| formula | functional | result |
|---|---|---|
| P3121 AlPO4(0001) on R-3c IrF3(0001) | ML-r2SCAN+rVV10 with HSE06 band edges | band offset CBM(film) − CBM(substrate) 2.7 eV |
| I41/amd Sn(100) on I-42d CdSnP2(101) | ML-r2SCAN+rVV10 | shortest interatomic distance across the interface 2.6 Å |